Estimated by a model fitted to DFT

surrogate r²SCAN+rVV10 run on Fd-3m LaRh2(111) on R-3m Cs2O(0001) (remark: this method failed a lab check: work of separation) finished: work of separation = 0.59 J/m²
surrogate r²SCAN+rVV10 run on Cu2CdSnTe4(103) (I-42m)/ZnCl2(100) (Pna2_1) finished: work of separation = 0.44 J/m²
surrogate r²SCAN+rVV10 run on Cr(100) (Im-3m)/Nb3Te(110) (Pm-3n) finished: work of separation = 4.01 J/m²
surrogate r²SCAN+rVV10 run on W(110) on top of MgSiN2(100) (β-NaFeO2 type) (remark: this method failed its lab check) finished: work of separation = 2.58 J/m²
surrogate r²SCAN+rVV10 run on P4132 Nb3Al2C(100) on P-421m BaS3(001) (remark: this method failed a lab check: work of separation) finished: work of separation = 3.01 J/m²
surrogate r²SCAN+rVV10 run on Ni3B(011) (Pnma)/TaN(10-11) (P-62m) finished: work of separation = 3.72 J/m²
surrogate r²SCAN+rVV10 run on I41/amd ScVO4(101) on Cmcm La3TaO7(001) finished: work of separation = 1.71 J/m²
surrogate r²SCAN+rVV10 run on CoAsS(010) (Pca2_1)/KNbO3(100) (Amm2) finished: work of separation = 0.41 J/m²
surrogate r²SCAN+rVV10 run on Ru7B3(10-10) (P6_3mc)/CrB(010) (Cmcm) finished: work of separation = 5.41 J/m²
surrogate r²SCAN+rVV10 run on VB(010) (Cmcm)/TaN(10-11) (P-6m2) finished: work of separation = 4.6 J/m²
surrogate r²SCAN+rVV10 run on Fm-3m MgO(100) on Cmce Ba2PdF6(100) finished: work of separation = 0.91 J/m²
surrogate r²SCAN+rVV10 run on AuSn(10-11) (P6_3/mmc)/NbTe4(100) (P4/mcc) finished: work of separation = 0.77 J/m²